All values below are estimates from a machine-learned model of what the named method would give, not calculations or measurements. Some random noise has been added.

For an oxygen vacancy defect adjacent to selenium incorporated on the oxygen sublattice in alpha-Al₂O₃ (R-3c, #167), the binding energy (positive if they attract) (between neutral defects) expected from ML-HSE06 is 0.5 eV.
For the H-Pt pair (H(O)–Ptᵢ) in monoclinic zirconium(IV) oxide (P2₁/c), ML-HSE06 gives the pair binding energy (energy released on pairing) for neutral pair from neutral constituents as about 3.6 eV.
In the case of the Mo_i–Zr_i center in cubic ZnS, the E_bind (neutral pair from neutral constituents, > 0 is attractive) from ML-HSE06 is about 2.65 eV.
In the ML-HSE06 description of an interstitial Ru atom neighboring N-site Bi (Ru_i–Bi_N) in wurtzite gallium nitride (P6_3mc), the binding energy (positive if they attract) (between neutral defects) is 1.1 eV.
The ML-HSE06 data give the binding energy of the complex (> 0 is attractive) for neutral pair from neutral constituents for Pd on the Mg site complexed with a B interstitial defect (Pd_Mg–B_i) in magnesia (MgO) (Fm-3m, #225) as 3.7 eV.
The ML-HSE06 value of the pair binding energy for neutral defects (positive if bound) for Pt_Zn-Na_i in ZnSe is 1.3 eV.
For a system consisting of the Mn_i-C_O complex in magnesia (MgO), the ML-HSE06 E_bind (energy cost of separating the pair) for neutral defects is 6.4 eV.
At the ML-HSE06 level, the binding energy (energy released when two neutral defects form a neutral pair) for a complex of an adsorbed manganese atom and antimony substituting for S at nearest-neighbour separation in monolayer WS₂ is 1.6 eV.
In this work, the Eb (neutral pair from neutral constituents, energy cost of separating the pair) for C on Zn's site next to interstitial B in zinc-blende ZnSe (F-43m) at the ML-HSE06 level is 4.1 eV.
System: Bi on O's site next to P on Al's site in rhombohedral LaAlO3 (R-3c); functional: ML-HSE06; binding energy (positive if they attract) (between neutral defects): about 3.9 eV.
The predicted E_b (energy cost of separating the pair) for neutral pair from neutral constituents for the Si_As–Cr_i pair in aluminum arsenide AlAs, using ML-HSE06, is about 2.3 eV.
